Estimates, from a fitted model

Each compound, then its ML-estimated melting point [K]
Li2ZnSiS4 | 1265
NaSe13 (sodium selenide) | 497
DyGaTeCl4 | 812
YbGa3O6 (ytterbium gallium oxide) | 2143
Cd0.4Pb0.6F2 | 1039
Cr2.86Pt1.14 intermetallic | 1824
FeRh7 intermetallic | 1929
HoSc3Ge2Pd2Au3 | 1579